Predictions of a model fitted to DFT for materials that may not exist:

formula & space group & case & functional & remark & result \\
\hline
non-crystalline W$_{12.6}$Zr$_{8.7}$Ta$_{6.7}$O$_{72}$ & - & - & ML-r2SCAN & a learned potential made the glass & static dielectric constant 14.0 \\
AsSbF$_{10}$ & P-1 & (01-4) face & ML-r2SCAN+rVV10 & - & surface energy 0.12 J/m2 \\
lithium oxide (Li$_2$O) & Fm-3m & T = 300 K & ML-r2SCAN & - & isotopically pure lattice thermal conductivity 24.1 W/(m K) \\
non-crystalline Ti$_{24.5}$Nb$_{5.9}$B$_{2.3}$O$_{67.3}$ & - & - & ML-r2SCAN & a learned potential made the glass & static dielectric constant 28.1 \\